Machine-learning estimates, not calculations

[estimated HSE06] crystalline InGaZnO4, with Ga and Zn ordered in rows, nearest-neighbour pair of substitutional Sc on the Zn site and Li at a site normally held by In: energy lowering upon pairing, Li_In(-1) + Sc_Zn(+1) → Li_In–Sc_Zn(0) = 0.48 eV
[ML-HSE06] zinc-blende ZnSe, nearest-neighbour configuration of Y at a site normally held by Zn and a vacancy left by a missing Zn atom: E_B (neutral) = 2.49 eV
[ML-r2SCAN] GaN in P63mc, interstitial Si diffusion, wurtzite, charge 0: kinetic barrier to long-range diffusion = 1.23 eV
[surrogate r2SCAN] Al2O3 in R-3c, Te on interstitial sites carrying total charge -2, corundum: hopping barrier for long-range diffusion = 1.97 eV
[ML-estimated HSE06] β-Ga2O3, substitutional arsenic on the oxygen sublattice next to yttrium substituting for gallium (remark: shallow levels aren't counted): ε(+5/+3) above the valence band maximum = 1.04 eV
[ML-predicted r2SCAN] CaF2, +2 state of diffusing Cr interstitials, fluorite-type: migration barrier = 1.98 eV
[ML-predicted HSE06] zinc-blende GaAs in F-43m, nearest-neighbour configuration of the Ga vacancy and the Fe_i defect (remark: shallow levels aren't counted): ε(0/-1) referenced to the valence band edge = 0.18 eV
[ML-estimated r2SCAN] ZnS in F-43m, Sn migration by the vacancy mechanism, zinc-blende, on Zn's site, paired with a vacancy of Zn, charge 0: migration energy = 1.62 eV
[ML-estimated HSE06] baddeleyite (ZrO2), Re_Zr-W_Zr complex: binding energy of the +5 complex = -0.85 eV
[surrogate HSE06] silicon, complex of substitutional aluminum and vanadium in an interstitial position: binding energy (positive if they attract) (Al_Si(-1) + vanadium_i(+1) → Al_Si–vanadium_i(0)) = 0.71 eV
[estimated r2SCAN] SiO2, H on interstitial sites in charge state +1, α-quartz: migration barrier = 0.59 eV
[ML-predicted HSE06] monoclinic HfO2, Fe_Hf substitution paired with Ti replacing a Hf atom: binding energy of the +1 complex = 0.06 eV